{"compound": "amorphous C37Si42N21 at 2.852 g/cm³", "method": "ML-r2SCAN+rVV10", "remark": "a learned potential made the glass", "formation energy [eV/atom]": -0.13}